{"formula": "Ca3PdMnO6", "sg": "C2/c", "xc": "ML-r2SCAN+U", "shear modulus μ [GPa]": 62}
{"formula": "Ba4SbSi3", "sg": "Pmm2", "xc": "ML-r²SCAN", "ΔE_f [eV per atom]": -0.7}
{"formula": "Sr3PdGa10O20", "sg": "C2/m", "case": "(001) facet", "xc": "ML-r²SCAN", "ionization potential [eV]": 5.6}
{"formula": "SnHgIn2I4", "sg": "C2/m", "xc": "ML-r2SCAN+rVV10", "effective hole mass [m0]": 0.4}
{"formula": "Nd2BeAl2O7", "sg": "P-42_1m", "xc": "ML-r²SCAN", "compression modulus [GPa]": 149}
{"formula": "Ca4ZrFe3Cu8Ge11Au6", "sg": "Imm2", "xc": "ML-DFT-LDA", "shear modulus μ [GPa]": 45}
{"formula": "OsAl31Sb8As24", "sg": "Cm", "xc": "ML-r2SCAN+rVV10", "m_e* [m0]": 2.1}
{"formula": "KLiV2Si4O12", "sg": "C2/m", "case": "Si migration by the vacancy mechanism, charge: 2, path: the easiest", "xc": "ML-r2SCAN+U on a learned potential's paths", "diffusion energy barrier [eV]": 2.3}
{"formula": "PbS(110) covered by hexagonal C(0001), coincidence cell 2", "xc": "ML-r2SCAN+rVV10", "remark": "this method failed a lab check", "work of separation (WoS) [J/m^2]": 0.3}
{"formula": "MgSnSe2", "sg": "Pnma", "case": "(101) facet", "xc": "ML-r2SCAN+rVV10", "specific surface energy [J/m^2]": 0.4}
{"formula": "Pd(111)/HfSiO4(100) (zircon type) interface", "xc": "ML-r2SCAN+rVV10 with HSE06 band edges", "n-type Schottky barrier [eV]": 3.3}
{"formula": "Li3CuGa4S8", "sg": "P-4", "xc": "ML-r²SCAN", "m_e* [m0]": 0.3}
{"formula": "Mg2InPN4", "sg": "Pmn2_1", "case": "(010) facet, from the bulk band edges", "xc": "ML-r²SCAN", "ionization potential [eV]": 4.6}
{"formula": "BaAg2S2", "sg": "I4/mmm", "case": "(001) facet", "xc": "ML-r²SCAN", "specific surface energy [J/m^2]": 0.6}
{"formula": "Ta(111)–single-layer SnO interface", "xc": "ML-r2SCAN+rVV10 with HSE06 band edges", "remark": "this method failed a lab check", "n-type Schottky barrier [eV]": 1.8}
{"formula": "NbCrPd6", "sg": "P4/mmm", "xc": "ML-r²SCAN", "Drude plasma frequency [eV]": 3.0}
{"formula": "amorphous Ta2O5-B2O3-Al2O3 (molar ratio 76:17:7)", "xc": "ML-r²SCAN", "remark": "a learned potential made the glass", "static k value": 15}
{"formula": "Ru(10-10)–single-layer GeS interface", "xc": "ML-r2SCAN+rVV10 with HSE06 band edges", "remark": "this method failed a lab check", "n-type Schottky barrier [eV]": 0.7}
{"formula": "BaIr in contact with a-Al2O3, interfacial oxygen 7 nm⁻²", "xc": "ML-r²SCAN", "remark": "a learned potential made the glass; this method failed a lab check", "effective work function [eV]": 3.4}
{"formula": "BaInNbO5", "sg": "C2/c", "case": "(010) surface, from the bulk band edges", "xc": "ML-r²SCAN", "ionization potential [eV]": 6.3}
{"formula": "NbRhZn", "sg": "P6_3/mmc", "case": "(11-24) facet", "xc": "ML-r²SCAN", "work function [eV]": 4.3}
{"formula": "AlGe2P", "sg": "Pmm2", "case": "calculated at 300 K", "xc": "ML-r²SCAN", "k_L (no isotope scattering) [W m⁻¹ K⁻¹]": 38}
{"formula": "Ir4Si5(001)/LaCuOS(101)", "xc": "ML-r2SCAN+rVV10 with HSE06 band edges", "remark": "this method failed a lab check", "n-type Schottky barrier [eV]": 1.4}
{"formula": "Tl3BiSe4", "sg": "R-3m", "xc": "ML-r2SCAN+rVV10", "ΔE_f [eV per atom]": -0.4}
{"formula": "amorphous C8H15Si77 (2.402 g/cm3)", "xc": "ML-r2SCAN+rVV10", "remark": "a learned potential made the glass", "energy of formation [eV per atom]": 0.2}
{"formula": "MgAl2(AsO4)2(OH)2·8H2O", "sg": "P-1", "xc": "ML-r²SCAN", "shear modulus μ [GPa]": 32}
{"formula": "copper indium oxide (CuInO2)", "sg": "P6_3/mmc", "case": "H at an interstitial site", "xc": "ML-DD-RSH-CAM", "remark": "further charges may be stable", "(0/+1) charge transition level above the VBM [eV]": 1.3}
{"formula": "lanthanum (La)", "sg": "P6_3/mmc", "case": "dilute Si dopant", "xc": "ML-r²SCAN", "solution energy E_sol (elemental solute reference) [eV]": -1.0}
{"formula": "GeSi", "sg": "F-43m", "case": "(110) surface", "xc": "an ML model of the study of adsorption in HSE06 (starting from r2SCAN's structures)", "hybrid-DFT (HSE06) adsorption energy for *H [eV]": -0.4}
{"formula": "KMgF3", "sg": "Pm-3m", "case": "at 300 K", "xc": "ML-r²SCAN", "k_L (no isotope scattering) [W m⁻¹ K⁻¹]": 7}
{"formula": "SrAl2O4", "sg": "P21/m", "xc": "ML-HSE", "predicted E_gap [eV]": 6.5}
{"formula": "Sr(0001)/SrHfO3(001)", "xc": "ML-r2SCAN+rVV10 with HSE06 band edges", "remark": "this method failed a lab check", "n-type Schottky barrier [eV]": 0.9}